Machine-learning estimates, not calculations

Formula	Method	Remark	Result
film of Ta(110) on In₂O₃(011̄2) (corundum type)	surrogate r2SCAN+rVV10	this method failed a lab check: a work of adhesion's change between two substrates	work of separation (WoS) 3.67 J/m²
rock-salt InTe(110) on α-Al(100)	surrogate r2SCAN+rVV10	-	work of interfacial separation 0.95 J/m²
cubic PtAl(110) on rhombohedral RbLuS₂(0001)	surrogate r2SCAN+rVV10	this method failed a lab check: work of separation	work of interfacial separation 0.39 J/m²
hexagonal Ti(101̄0) on cubic Fe(110)	surrogate r2SCAN+rVV10	-	work of interfacial separation 5.35 J/m²